ML estimates for materials that may not exist (not simulated directly):

At the ML-r2SCAN+SOC level, ScTlS2 [P63/mmc, #194] shows a conduction-electron spin splitting of 0.0 meV.
According to ML-r2SCAN+SOC, C8H10N2O7S [P-1, #2] has a conduction-electron spin splitting of 0.0 meV.
At the ML-r2SCAN+SOC level, Rb6LiCl19 [Pmma, #51] shows a conduction-electron spin splitting of 0.0 meV.
At the ML-r2SCAN+SOC level, C10H18Au4Pb [P-1, #2] shows a conduction-electron spin splitting of 0.0 meV.
At the ML-r2SCAN+SOC level, YbSrI4 [P2/m, #10] shows a conduction-electron spin splitting of 0.0 meV.
According to ML-r2SCAN+SOC, NbNa2SbN4 [I-4, #82] has a conduction-electron spin splitting of 0.0 meV.
At the ML-r2SCAN+SOC level, LaN3O9 [P21/c, #14] shows a conduction-electron spin splitting of 0.0 meV.
At the ML-r2SCAN+SOC level, SnMg3P2Se2 [P3m1, #156] shows a conduction-electron spin splitting of 0.0 meV.
At the ML-r2SCAN+SOC level, C16H13BrP2O3 [Cc, #9] shows a conduction-electron spin splitting of 0.1 meV.
At the ML-r2SCAN+SOC level, AlRb3P2 [P-1, #2] shows a conduction-electron spin splitting of 0.0 meV.
At the ML-r2SCAN+SOC level, MgZnGeO4 [P4122] shows a conduction-electron spin splitting of 0.0 meV.
At the ML-r2SCAN+SOC level, VSrOF5 [Pbcm, #57] shows a conduction-electron spin splitting of 0.0 meV.
According to ML-r2SCAN+SOC, Cr2YRbO8 [I-4m2, #119] has a conduction-electron spin splitting of 0.0 meV.
At the ML-r2SCAN+SOC level, AgKRbP [P21/m, #11] shows a conduction-electron spin splitting of 0.0 meV.
At the ML-r2SCAN+SOC level, Al2CuAgS4 [I-4, #82] shows a conduction-electron spin splitting of 0.0 meV.
At the ML-r2SCAN+SOC level, InNaK2Br4 [P-4n2, #118] shows a conduction-electron spin splitting of 0.8 meV.
According to ML-r2SCAN+SOC, CsCBr2ClF4 [I-4, #82] has a conduction-electron spin splitting of 0.8 meV.
According to ML-r2SCAN+SOC, BaBe2Fe2O6 [Fddd, #70] has a conduction-electron spin splitting of 0.0 meV.
At the ML-r2SCAN+SOC level, HgBaOP2 [P-3, #147] shows a conduction-electron spin splitting of 0.0 meV.
According to ML-r2SCAN+SOC, LiH2SI [R-3, #148] has a conduction-electron spin splitting of 0.0 meV.
According to ML-r2SCAN+SOC, B11H10Cl2N2 [Cc, #9] has a conduction-electron spin splitting of 0.0 meV.
At the ML-r2SCAN+SOC level, C2H6Hg3I6N2O2 [Pnnm, #58] shows a conduction-electron spin splitting of 0.0 meV.
At the ML-r2SCAN+SOC level, Rb2SbB3O8 [P21/c] shows a conduction-electron spin splitting of 0.0 meV.
At the ML-r2SCAN+SOC level, NpCs2I2Br4 [I4/mmm, #139] shows a conduction-electron spin splitting of 0.0 meV.